Task: estimate the ML-r²SCAN+rVV10 shifted to the HSE06 gap result for triclinic C17H15IO2S (P-1, #2).
Answer: index of refraction n for 589 nm light 1.92

Task: estimate the ML-r²SCAN+U shifted to the HSE06 gap result for triclinic Rb4Ni3O6 (P1, #1).
Answer: index of refraction n for 589 nm light 2.12

Q: What does ML-r²SCAN+U shifted to the HSE06 gap give for monoclinic K3CrCl6 (C2/c, #15)?
A: The index of refraction n for 589 nm light is 1.71.

Q: What does ML-r²SCAN+rVV10 shifted to the HSE06 gap give for Cs2RhSe2 (Immm)?
A: The index of refraction n for 589 nm light is 2.28.

Task: estimate the ML-r²SCAN shifted to the HSE06 gap result for NaPTeO6 (P-31c).
Answer: index of refraction n for 589 nm light 1.76

Q: What does ML-r²SCAN+U shifted to the HSE06 gap give for cubic Ra3Zn4Co4O14 (I2_13, #199)?
A: The index of refraction n for 589 nm light is 2.23.

Task: estimate the ML-r²SCAN shifted to the HSE06 gap result for trigonal AgScMo2O8 (P-3m1, #164).
Answer: index of refraction n for 589 nm light 2.02

Task: estimate the ML-r²SCAN shifted to the HSE06 gap result for monoclinic Pr3Si2S8I (C2/c, #15).
Answer: index of refraction n for 589 nm light 2.52

Q: What does ML-r²SCAN shifted to the HSE06 gap give for monoclinic Zn2AlAsO6 (C2/c, #15)?
A: The index of refraction n for 589 nm light is 1.88.

Task: estimate the ML-r²SCAN+rVV10 shifted to the HSE06 gap result for triclinic C14H12Br2N2O (P-1, #2).
Answer: index of refraction n for 589 nm light 1.93

Task: estimate the ML-r²SCAN+rVV10 shifted to the HSE06 gap result for tetragonal C6H4AlN6O8Zn2 (I-42m, #121).
Answer: index of refraction n for 589 nm light 1.65

Q: What does ML-r²SCAN+rVV10 shifted to the HSE06 gap give for monoclinic Rb3K2TlI6 (C2/m, #12)?
A: The index of refraction n for 589 nm light is 1.86.

Task: estimate the ML-r²SCAN shifted to the HSE06 gap result for monoclinic LiVTeO6 (C2/c, #15).
Answer: index of refraction n for 589 nm light 2.29

Q: What does ML-r²SCAN shifted to the HSE06 gap + SOC give for monoclinic CeSb3S6 (P2_1/m, #11)?
A: The index of refraction n for 589 nm light is 3.38.

Q: What does ML-r²SCAN shifted to the HSE06 gap give for rhombohedral K2Ga3SbO8 (R-3m, #166)?
A: The index of refraction n for 589 nm light is 1.76.

Task: estimate the ML-r²SCAN shifted to the HSE06 gap result for tetragonal CdIn2SiN4 (I-42m, #121).
Answer: index of refraction n for 589 nm light 2.56